Estimated by a model fitted to DFT

monoclinic HfO2, indium replacing a hafnium atom next to an extra, interstitial oxygen atom; ML-estimated HSE06 (remark: shallow levels aren't counted); ε(+1/0) referenced to the valence band edge: 1.25 eV